- CaLaPdAu (Amm2): ML-r2SCAN T$_{vis}$ of a 10 nm film 36.3 %
- Ba$_{4}$Au$_{3}$Cu (Pmm2): ML-r2SCAN T$_{vis}$ of a 10 nm film 53.4 %
- Ni3P4 (C2/m): ML-r2SCAN T$_{vis}$ of a 10 nm film 23.6 %
- LaAu$_{2}$ZnCu$_{2}$ (Pn$\bar{3}$): ML-r2SCAN T$_{vis}$ of a 10 nm film 29.9 %
- ScTaZn$_{7}$In$_{4}$Pd$_{8}$ (Amm2): ML-r2SCAN T$_{vis}$ of a 10 nm film 22.0 %
- Ni$_{8}$Li$_{2}$As (Immm): ML-r2SCAN T$_{vis}$ of a 10 nm film 25.7 %
- La$_{2}$Sc$_{2}$P$_{8}$Rh (P4/mmm): ML-r2SCAN T$_{vis}$ of a 10 nm film 29.5 %
- Zr$_{9}$Ti$_{8}$O$_{14}$ (Pmma): ML-r2SCAN T$_{vis}$ of a 10 nm film 29.1 %
- BaZn$_{2}$ (C2/c): ML-r2SCAN T$_{vis}$ of a 10 nm film 23.9 %
- BaZrGe$_{3}$ (Cmcm): ML-r2SCAN T$_{vis}$ of a 10 nm film 27.5 %
- LaIn5Fe2 (Immm): ML-r2SCAN T$_{vis}$ of a 10 nm film 18.7 %
- Zr$_{3}$Au$_{2}$PdIn$_{2}$Al (Amm2): ML-r2SCAN T$_{vis}$ of a 10 nm film 20.8 %